Surrogate-model predictions

Calculations on cubic Cu3Au(111) grown on TiAl3-type NbGa3(001) with ML-estimated r²SCAN+rVV10 yield a W_sep of 2.8 J m⁻². Calculations on cubic LaNi2(110) grown on rhombohedral LiPb(11-20) with ML-estimated r²SCAN+rVV10 yield a W_sep of 1.6 J m⁻². Calculations on Fm-3m Al(111) on P6222 TaGe2(10-11) with ML-estimated r²SCAN+rVV10 yield a W_sep of 2.2 J m⁻². With ML-estimated r²SCAN+rVV10, we obtain for cubic HoTe(100) grown on half-Heusler LiAlSi(110) (remark: this method failed a lab check: work of separation) a W_sep of 1 J m⁻². With ML-estimated r²SCAN+rVV10, we obtain for orthorhombic BiTi8O7(010) grown on body-centered cubic W(100) a W_sep of 4.1 J m⁻². With ML-estimated r²SCAN+rVV10, we obtain for tetragonal WSi2(110) grown on orthorhombic ZrPtGe(001) a W_sep of 3.6 J m⁻². With ML-estimated r²SCAN+rVV10, we obtain for Pm-3n Mo3Ge(111) on Fm-3m VN(100) a W_sep of 3 J m⁻². Calculations on Fm-3m TaN(100) on Pnnm PtO2(100) with ML-estimated r²SCAN+rVV10 (remark: this method failed a lab check: work of separation) yield a W_sep of 4.4 J m⁻². Calculations on tetragonal MoSi2(110) grown on rhombohedral Bi2Te2Se(0001) with ML-estimated r²SCAN+rVV10 (remark: this method failed a lab check: work of separation) yield a W_sep of 1.4 J m⁻². Calculations on Cmcm NbB(010) on Fm-3m KF(100) with ML-estimated r²SCAN+rVV10 (remark: this method failed a lab check: work of separation) yield a W_sep of 0.3 J m⁻². Calculations on La(111) on AlF3(10−10) (rhombohedral trifluoride structure) with ML-estimated r²SCAN+rVV10 (remark: this method failed a lab check: a work of adhesion's change between two substrates) yield a W_sep of 1.4 J m⁻². Calculations on cubic ZrB12(100) grown on cubic ZrMo2(110) with ML-estimated r²SCAN+rVV10 yield a W_sep of 5.1 J m⁻². Calculations on Cmcm NaAlF4(010) on R-3m RbLaO2(10-14) with ML-estimated r²SCAN+rVV10 yield a W_sep of 0.6 J m⁻². Calculations on rhombohedral NaTmS2(10-14) grown on tetragonal AlInP2(001) [zincblende (100)] with ML-estimated r²SCAN+rVV10 yield a W_sep of 0.9 J m⁻². With ML-estimated r²SCAN+rVV10, we obtain for P42/mnm TaO2(101) on P-3m1 HfSe2(0001) (remark: this method failed a lab check: work of separation) a W_sep of 0.6 J m⁻². With ML-estimated r²SCAN+rVV10, we obtain for Os(0001) in contact with LaInO3(010) (orthorhombic perovskite structure) (remark: this method failed a lab check: a work of adhesion's change between two substrates) a W_sep of 2.4 J m⁻².